Values estimated by a neural network for real and hypothetical materials:

crystal & functional & remark & estimated Tauc gap energy E$_{T}$ [eV] \\
\hline
amorphous Ni73Al18B9 oxide & ML-r2SCAN with HSE06's shift & a learned potential made the glass; this method failed a lab check & 4.2 \\
Ag$_{12}$Se$_{88}$ glass & ML-r2SCAN with HSE06's shift & a learned potential made the glass; this method failed a lab check & 0.9 \\
amorphous Al35Ti32Si23Ge10 oxide & ML-r2SCAN with HSE06's shift & a learned potential made the glass; this method failed a lab check & 4.4 \\
amorphous Ta53Lu27Si20 oxide & ML-r2SCAN with HSE06's shift & a learned potential made the glass; this method failed a lab check & 4.9 \\
glassy Al$_{0.56}$Hf$_{0.36}$Nb$_{0.08}$O$_x$ & ML-r2SCAN with HSE06's shift & a learned potential made the glass; this method failed a lab check & 4.5 \\
Al$_{0.46}$Hf$_{0.36}$Zr$_{0.18}$O$_{x}$N$_{y}$ glass (N/(N+O) = 0.05) & ML-r2SCAN with HSE06's shift & a learned potential made the glass; this method failed a lab check & 4.8 \\
Ge$_{0.72}$Sr$_{0.16}$B$_{0.12}$O$_{1.78}$ glass & ML-r2SCAN with HSE06's shift & a learned potential made the glass; this method failed a lab check & 4.6 \\
Nb$_{41}$Sb$_{8}$Te$_{51}$ glass & ML-r2SCAN with HSE06's shift & a learned potential made the glass; this method failed a lab check & 1.5 \\
amorphous Si79Ti21 oxynitride with 32% N & ML-r2SCAN with HSE06's shift & a learned potential made the glass; this method failed a lab check & 3.7 \\
Hf$_{12}$S$_{80}$Sb$_{8}$ glass & ML-r2SCAN with HSE06's shift & a learned potential made the glass; this method failed a lab check & 2.0 \\
amorphous La69Nb31 oxide & ML-r2SCAN with HSE06's shift & a learned potential made the glass; this method failed a lab check & 4.7 \\
amorphous La76Co9Hf8Ti7 oxide & ML-r2SCAN with HSE06's shift & a learned potential made the glass; this method failed a lab check & 4.4 \\